Estimated by a model fitted to DFT

According to ML-HSE06, As on N's site next to interstitial F in wurtzite GaN has an energy released by the reaction As_N(0) + F_i(-1) → As_N–F_i(-1) of 0.16 eV.